Neither calculated nor measured, every value below is a machine-learned model's estimate of what the named method would find. Some random noise has been added.

We consider P on the N sublattice next to Nb at a site normally held by B in bulk hexagonal BN (remark: all defects neutral), for which the ML-HSE06 defect-defect binding energy is 1.86 eV.
According to ML-r2SCAN, the bulk-to-interface segregation energy for a single Mn interstitial at the Si(110) face beneath a layer of Er3Si5 (remark: an idealized interface) equals -2.5 eV.
For a single C atom replacing O immediately neighbouring the Ru interstitial in GeO2 (P3121), the ML-HSE06 association energy (energy released on pairing, with all species neutral) is 5.14 eV.
The ML-r2SCAN+rVV10 data give the work of separation (relaxed, with the impurity staying on whichever surface gives the lower energy) for the interface between Ta(110) and Sr-ended SrHfO3(101) (orthorhombic perovskite structure) containing S at 0.89 monolayer coverage (remark: this method failed a lab check: a work of adhesion's change between two substrates) as about 0.9 J/m².
Within the ML-r2SCAN+rVV10 approximation, the relaxed adhesion energy (work per area to split the interface, minimized over which surface keeps the impurity) for Re(0001) bonded to MoSi2(001) (molybdenum disilicide structure) with 9.1e14 Mg atoms per square centimetre in between (remark: this method has passed no lab check, and failed one on pairs that react) takes the value 2.7 J/m².
Modelling one Pd atom in an interstitial position placed at the NiGe-on-Si(001) interface (remark: an idealized interface) with ML-r2SCAN, one finds that the interface segregation energy (referenced to the dopant inside the semiconductor, negative if the best interface site attracts it) is -1.9 eV.
For substitutional Nb and Nb at a site normally held by Ge in adjacent positions in the germanium lattice, ML-HSE06 gives the defect-pair binding energy (all species neutral, positive for attraction) as 1.06 eV.
With ML-HSE06, the binding energy (neutral pair relative to its separate neutral parts, positive if bound) for one Br atom in place of a host Se atom and an added vanadium atom on top of the layer side by side in monolayer WSe2 is 2.9 eV.
In ML-r2SCAN, the interfacial dopant segregation energy associated with an interface between amorphous Al2Ti2O7 and Si(001) containing a single Se atom replacing Si (remark: an idealized interface; a learned potential made the glass) is about -1.18 eV.
